formula, space group, method, shear elastic modulus [GPa]
Pd7SnAs2, "I4/mmm, tetragonal", ML-r²SCAN, 37